Estimates from a network trained on simulations (not first-principles results)

[ML-r²SCAN+rVV10 with HSE06 band edges] ML GeS/AuAl2(111) interface (remark: this method failed a lab check): n-SBH = 1.0 eV
[ML-r²SCAN+rVV10 with HSE06 band edges] ML BiOCl/Hf(0001) interface (remark: this method failed a lab check): n-SBH = 0.3 eV